ML estimates for known or invented materials (not first-principles results).

Calculations on a (010)-oriented lanthanum fluoride selenide surface (No. 63) with ML-r2SCAN yield an ionisation energy of 5.72 eV.
Calculations on a (013)-oriented ZnVGe surface (No. 62) with ML-r2SCAN yield a workfunction of 4.44 eV.
With ML-r²SCAN+rVV10 with HSE06 band edges, we obtain for a Rh(111)/BeAl<sub>2</sub>O<sub>4</sub>(100) stack an E<sub>c</sub> − E<sub>F</sub> at the interface of 5.60 eV.
With ML-HSE06 + SOC, we obtain for the InP/Al<sub>0.5</sub>Ga<sub>0.5</sub>As<sub>0.5</sub>Sb<sub>0.5</sub> interface, strained to GaAs (001) (remark: this method failed a lab check) a valence-band offset (InP minus Al<sub>0.5</sub>Ga<sub>0.5</sub>As<sub>0.5</sub>Sb<sub>0.5</sub>) of -0.72 eV.
Calculations on PdMg<sub>2</sub>Sc<sub>3</sub> (No. 65) with ML-r2SCAN yield an estimated bandgap of 0.00 eV.
Calculations on Rb2NaYbF6 (R-3) with ML-HSE06 yield an estimated bandgap of 6.30 eV.
With ML-r²SCAN+U and HSE06, we obtain for Sn<sub>3</sub>NiLi<sub>2</sub>O<sub>8</sub> (No. 166) a high-frequency dielectric constant ε<sub>∞</sub> of 3.47.
With ML-r²SCAN+rVV10 with HSE06 band edges, we obtain for monolayer HfSe2 on Cr(100) (remark: this method failed a lab check) an E<sub>c</sub> − E<sub>F</sub> at the interface of 0.33 eV.
With ML-PBEsol, we obtain for LaNb2N2 (P-4m2) a shear modulus of 77 GPa.
With ML-r²SCAN+rVV10 with HSE06 band edges, we obtain for F-43m InP(110) with a P6<sub>3</sub>/mmc MoS<sub>2</sub>(0001) overlayer a valence-band offset (MoS<sub>2</sub> minus InP) of -0.12 eV.
With ML-r2SCAN, we obtain for AuPtMn<sub>6</sub>Ti (No. 225) a ΔH<sub>f</sub> of -0.28 eV atom⁻¹.
Calculations on a (20-21)-oriented RhCaO<sub>3</sub> surface (No. 182) with ML-r2SCAN yield a surface energy σ of 1.20 J m-2.
Calculations on a (1-11)-oriented cobalt(II) hexafluoroantimonate surface (No. 2) (from the bulk band edges) with ML-r²SCAN+rVV10 yield an ionisation energy of 9.17 eV.
Calculations on NiHg<sub>2</sub>Er (No. 115) with ML-LDA yield a shear modulus of 27.9 GPa.
Calculations on P (R-3m) with ML-r²SCAN, quasi-harmonic to first order yield a r²SCAN orientation-averaged coefficient of linear thermal expansion at 300 K of 13.4 ppm/°C.
With ML-r2SCAN, we obtain for Au<sub>4</sub>TaTi (No. 123) an incompressibility of 173 GPa.
Calculations on In0.1875Ga0.8125As0.625Sb0.375/AlAs0.6875P0.3125 on AlAs0.375P0.625(001) with ML-HSE06 + SOC (remark: this method failed a lab check) yield a valence-band offset (In<sub>0.1875</sub>Ga<sub>0.8125</sub>As<sub>0.625</sub>Sb<sub>0.375</sub> minus AlAs<sub>0.6875</sub>P<sub>0.3125</sub>) of 1.44 eV.
With ML-HSE06, we obtain for Mo<sub>2</sub>Si<sub>4</sub>O<sub>23</sub>P<sub>4</sub> (No. 2) an estimated bandgap of 3.25 eV.
With ML-r²SCAN+rVV10, we obtain for a film of Fm-3m GeTe(111) on Cmcm ZrSi<sub>2</sub>(010) (remark: this method failed a lab check) a work per unit area to separate the interface into two free surfaces of 1.91 J m-2.
With ML-r2SCAN, we obtain for Hf<sub>2</sub>CdN<sub>3</sub> (No. 62) an incompressibility of 215 GPa.
Calculations on an Al(001)/LiYF<sub>4</sub>(101) stack with ML-r²SCAN+rVV10 (remark: this method failed a lab check) yield a reversible work per unit area to separate the interface into two free surfaces of 0.34 J m-2.
Calculations on the (110) surface of Fe3Co2Ir3 (P4/mmm) with ML-r2SCAN yield a workfunction of 4.90 eV.
With ML-r2SCAN, we obtain for BiSbTe<sub>2</sub> (No. 15) (remark: without LO-TO splitting) a highest optical phonon frequency at Γ of 137 1/cm.
Calculations on a solid solution of rhenium in tungsten at a temperature of 750 K with ML-r2SCAN yield a free energy of solute segregation to grain boundaries of -0.54 eV.